Machine-learning estimates, not calculations

* Ca4As2O (101) with an Au (111) overlayer: estimated r2SCAN+rVV10 (remark: this method failed a lab check: work of separation) work of separation 1.44 J/m²
* LiNbO2 (0001) with a LiTa3O8 (110) overlayer: estimated r2SCAN+rVV10 work of separation 0.84 J/m²
* HfTe3 (001) with a Cu3Ge (100) overlayer: estimated r2SCAN+rVV10 work of separation 0.82 J/m²
* ZrN (100) with a LaMg3 (111) overlayer: estimated r2SCAN+rVV10 work of separation 1.74 J/m²
* Ta2C (01-11) with a BaMoO3 (110) overlayer: estimated r2SCAN+rVV10 work of separation 2.54 J/m²
* IrGe (101) with a Ta4N5 (100) overlayer: estimated r2SCAN+rVV10 work of separation 2.45 J/m²
* BAs (111)B with a Mo3Ga (111) overlayer: estimated r2SCAN+rVV10 (remark: this method failed a lab check: work of separation) work of separation 3.69 J/m²
* Na2Te (111) with a TaB2 (0001) overlayer: estimated r2SCAN+rVV10 (remark: this method failed a lab check: work of separation) work of separation 0.78 J/m²
* Na2PtO2 (001) with a Zr2InN (0001) overlayer: estimated r2SCAN+rVV10 (remark: this method failed a lab check: work of separation) work of separation 1.98 J/m²
* BAs (111)A with a Ti5Si4 (100) overlayer: estimated r2SCAN+rVV10 (remark: this method failed a lab check: work of separation) work of separation 2.56 J/m²
* Tl (0001) coating on Ta-terminated Ta2AlC (0001): estimated r2SCAN+rVV10 (remark: this method has passed no lab check, and failed one on pairs that react) work of separation 2.17 J/m²
* tetragonal GeO2 (101) with a CoSn2 (110) overlayer: estimated r2SCAN+rVV10 (remark: this method failed a lab check: work of separation) work of separation 1.07 J/m²